Estimated by a model fitted to DFT

{"compound": "zinc-blende SiGe", "system": "H_i interstitial beside Zn on the Si site, an ordered alloy", "method": "ML-HSE06", "defect-pair binding energy for Zn_Si(-2) + H_i(+1) → Zn_Si–H_i(-1) [eV]": 1.28}
{"compound": "cubic BN", "system": "substitutional W on the B site immediately neighbouring one Cd atom in place of a host B atom", "method": "estimated HSE06", "remark": "shallow levels aren't counted", "+2/+1 ionization level above the VBM [eV]": 2.22}
{"compound": "diamond cubic Si", "space_group": "Fd-3m", "system": "Ag_Si substitution next to an O_i interstitial", "method": "ML-estimated HSE06", "remark": "shallow levels aren't counted", "+1/0 charge-state transition energy above the VBM [eV]": 0.3}
{"compound": "GaN", "space_group": "P63mc", "system": "interstitially diffusing Cr, q = +2, wurtzite", "method": "ML-predicted HSE06", "migration barrier [eV]": 1.41}
{"compound": "α-quartz SiO2", "system": "Li on Si's site next to Mg on Si's site", "method": "surrogate HSE06", "neutral complex dissociation energy [eV]": 3.93}
{"compound": "cubic Y2O3", "space_group": "Ia-3", "system": "C_O-La_Y complex", "method": "ML-estimated HSE06", "remark": "shallow levels aren't counted", "transition level above valence band (+6/+4) [eV]": 2.11}
{"compound": "alpha-Al2O3", "space_group": "R-3c", "system": "1NN complex of the In-on-Al substitution with one B atom in place of a host Al atom", "method": "ML-estimated HSE06", "remark": "shallow levels aren't counted", "transition level above valence band (0/-2) [eV]": 7.04}
{"compound": "fluorite CeO2", "system": "Sr_Ce-Na_i pair", "method": "ML-HSE06", "neutral-state association energy [eV]": 3.16}